Properties predicted by machine learning for possibly hypothetical materials (not calculations):

ML-r2SCAN+U gives K2Fe3Sb3O10 [R3m] a bulk modulus B of 60 GPa.

an ML model of a dielectric-dependent hybrid with spin–orbit coupling predicts that the PbTiO$_3$–Ba$_{0.5}$Ca$_{0.5}$HfO$_3$ heterointerface (substrate: SrTiO$_3$(001)) (remark: this method failed a lab check) has a valence band offset E$_v$(PbTiO$_3$) − E$_v$(Ba$_{0.5}$Ca$_{0.5}$HfO$_3$) of 1.49 eV.